# Neural-network predictions for known or invented materials

Au2YSb2 (P21/m), (11-1) face by ML-r2SCAN+rVV10 => work function 4.40 eV
Zr2B (R3m), (11-20) surface by ML-r2SCAN => work function 3.24 eV
Cu7Sr4Sb14Te7S3 (Cm), (10-1) face by ML-r2SCAN => work function 4.52 eV
Rh6CrCo (Pm-3), (201) surface by ML-r2SCAN => work function 4.78 eV
PtSc2Si2 (C2/m), (001) face by ML-r2SCAN => work function 3.99 eV
VTiCP (P-6m2), (10-12) face by ML-r2SCAN => work function 3.68 eV
Ti7HfB8 (Cmcm), (110) face by ML-r2SCAN+rVV10 => work function 3.95 eV
SrIn3 (P-4m2), (001) surface by ML-r2SCAN+rVV10 => work function 3.19 eV
AlCr2Si3 (P4mm), (110) face by ML-r2SCAN => work function 4.32 eV
Ta5Cu4Si4 (I4/m), (130) surface by ML-r2SCAN => work function 4.52 eV
Ti9Si28Ir3 (Pmm2), (010) face by ML-r2SCAN => work function 4.44 eV
Al5Nb2Zr (I4/mmm), (101) face by ML-r2SCAN => work function 4.32 eV
LiNaGe (R-3m), (02-21) face by ML-r2SCAN => work function 2.73 eV
Nb3Hf2C4 (C2/m), (001) face by ML-r2SCAN => work function 3.35 eV
GaPt3 (I4/mcm), (001) face by ML-r2SCAN => work function 4.95 eV
Ni6CoNb (P4/mmm), (112) face by ML-r2SCAN => work function 4.91 eV
Cd2Sr3O (Cmcm), (010) face by ML-r2SCAN => work function 2.51 eV
Gd2CdGe2 (P4/mbm), (201) surface by ML-r2SCAN => work function 3.75 eV
Y3RhCo2Mg3 (P-62m), (10-10) surface by ML-r2SCAN => work function 3.04 eV
Nb10In6C (P-31m), (0001) surface by ML-PBEsol => work function 3.94 eV
Ba3Pd4P2 (P-3m1), (10-13) surface by ML-r2SCAN+rVV10 => work function 2.82 eV
Ga2LaGe2 (P-3m1), (10-10) face by ML-r2SCAN => work function 3.04 eV
Ru2AlSc3La5 (P-1), (001) face by ML-PBEsol => work function 2.75 eV
LaCo5In (P63/mmc), (0001) surface by ML-r2SCAN => work function 3.34 eV